Estimates, from a fitted model

Columns: ML-estimated bulk modulus B [GPa]; ML-estimated mean atomic volume [Å³]; ML-estimated thermal conductivity k [W/m·K]; ML-estimated Debye temperature [K]; ML-estimated melting point [kelvin]
RuCaS$_{3}$ | 90, 18.31, 2.8, 340, 1400
CoGeS$_{6}$H$_{6}$ | 22, 15.67, 1.7, 290, 630
AgPRu | 140, 15.02, 15, 310, 1400
F [Im-3m] | 3.9, 15.47, 2.8, 160, 76
PrN$_{2}$ | 130, 13.85, 9, 400, 1800
Ge$_{3}$SbI$_{15}$ | 10, 42.9, 0.41, 110, 470
LiZn$_{0.05}$Mg$_{0.95}$CoF$_{6}$ | 58, 10.76, 3.3, 490, 1100
La$_{0.98}$Co$_{1.91}$Bi$_{0.02}$As$_{2}$ | 90, 17.32, 11, 320, 1600
LaLi$_{3}$BN$_{3}$ | 76, 11.56, 3.8, 470, 1400
Ta$_{2}$F | 190, 15.22, 15, 290, 2000
Sn$_{2}$Al$_{2}$O$_{7}$ | 220, 10.59, 6.7, 620, 2000
Zr$_{2.86}$Cs$_{3.35}$O$_{0.65}$ | 10, 47.0, 1.2, 96, 780
Ba$_{0.98}$Pb$_{0.02}$F$_{2}$ | 56, 20.0, 4.9, 280, 1600
Mn$_{3}$SO$_{6}$ [R-3] | 90, 12.31, 2.6, 430, 1400
Mg$_{3}$Sb$_{2}$TePb$_{3}$O$_{14}$ | 100, 13.12, 1.6, 360, 1400
Zn$_{4}$Ba$_{5}$Y$_{8}$O$_{21}$ | 130, 14.22, 2.2, 420, 2000